Surrogate-model predictions

With surrogate r2SCAN, we obtain for Ru migration by the interstitial mechanism in ZrO2 [P42/nmc] (tetragonal, charge +4) a migration barrier of 2.73 eV. Calculations on Ru_int in the +2 charge state in HfO2 (monoclinic) with surrogate r2SCAN yield an activation energy for migration of 3.81 eV. With ML-estimated HSE06, we obtain for Zn(i) in charge state +3 in anatase TiO2 a migration barrier of 0.99 eV. Calculations on diffusing Hf interstitials, q = +4 in ZrSiO4 (zircon-type) with ML-estimated HSE06 yield a migration barrier of 1.22 eV. With ML-predicted r2SCAN, we obtain for interstitial C atoms carrying total charge -2 in germanium a hopping barrier for long-range diffusion of 0.64 eV. With estimated r2SCAN, we obtain for interstitially diffusing Pd carrying total charge +4 in bixbyite Sc2O3 a kinetic barrier to long-range diffusion of 2.1 eV. With ML-predicted r2SCAN, we obtain for the Lu_Si-V_Si pair in NiSi (orthorhombic) a migration barrier of 2.07 eV. With surrogate HSE06, we obtain for Nb migration by the vacancy mechanism in Y2O3 [Ia-3] (bixbyite, on Y's site, paired with a vacancy of Y, charge -1) a migration energy of 3.34 eV. Calculations on Co_int^+2 in GaSb (zinc-blende) with ML-predicted HSE06 yield a diffusion barrier of 0.55 eV. With ML-estimated r2SCAN, we obtain for interstitial Zr in the 0 charge state in WSe2 (bulk 2H) a migration energy of 1.67 eV. With ML-predicted r2SCAN, we obtain for Ti-site N with an adjacent Ti vacancy in TiC [Fm-3m] (rock-salt) an activation energy for migration of 5.37 eV. Calculations on the interstitial As atom in charge state +3 in Hf0.5Zr0.5O2 in hafnia's polar orthorhombic form, with Hf and Zr in alternate (001) planes with estimated r2SCAN yield a migration energy of 2.05 eV. With ML-predicted r2SCAN, we obtain for B migration by the interstitial mechanism in CaF2 [Fm-3m] (fluorite-type, charge +1) a migration barrier of 0.9 eV. With ML-r2SCAN, we obtain for interstitially diffusing Sn in charge state +1 in zinc-blende ZnTe a migration barrier of 0.84 eV. Calculations on Fe interstitial carrying total charge +4 in Al2O3 (corundum) with ML-estimated r2SCAN yield a rate-limiting migration barrier of 4.27 eV. Calculations on diffusing Ba interstitials with charge +2 in HfSiO4 (zircon-type) with ML-HSE06 yield a migration energy of 0.71 eV. Calculations on vacancy-assisted Cu on Zn sites (with V_Zn) in the -3 charge state in zinc-blende ZnS with ML-HSE06 yield a diffusion barrier of 1.37 eV. With surrogate HSE06, we obtain for As on interstitial sites in charge state -1 in 4H-SiC a rate-limiting migration barrier of 1.96 eV. With ML-HSE06, we obtain for interstitially diffusing Zr, q = +3 in zinc-blende CdTe a diffusion barrier of 1.36 eV. With ML-estimated r2SCAN, we obtain for interstitial Au diffusion in BAs [F-43m] (zinc-blende, charge +1) a migration barrier of 1.15 eV. With ML-predicted r2SCAN, we obtain for Re_int^0 in C [Fd-3m] (diamond-cubic) a diffusion barrier of 3.42 eV. With surrogate r2SCAN, we obtain for N_i(0) in zinc-blende GaP a migration barrier of 1.32 eV. Calculations on C_int with charge +4 in GeO2 (rutile) with ML-predicted r2SCAN yield a diffusion barrier of 1.29 eV. Calculations on Ru_int(+3) in LiTaO3 (rhombohedral) with ML-estimated r2SCAN yield a diffusion barrier of 2.34 eV. Calculations on P on O moving with a neighbouring V_O, q = 0 in MgO [Fm-3m] (rock-salt) with estimated r2SCAN yield a migration barrier of 4.08 eV. With estimated r2SCAN, we obtain for B on Y moving with a neighbouring V_Y carrying total charge -3 in YOF (rhombohedral) a rate-limiting migration barrier of 2.36 eV. Calculations on diffusing Co interstitials [0] in rutile SnO2 with ML-estimated r2SCAN yield a kinetic barrier to long-range diffusion of 0.26 eV. Calculations on mobile interstitial H carrying total charge +1 in MoS2 (bulk 2H) with estimated r2SCAN yield a migration barrier of 0.54 eV. With ML-estimated r2SCAN, we obtain for Co_int^+1 in ZnSe (zinc-blende) an activation energy for migration of 0.53 eV. With ML-predicted DFT (r2SCAN), we obtain for diffusion of interstitial vanadium in zinc monoxide (ZnO) [#186] (wurtzite, q=0) a migration barrier of 1.04 eV.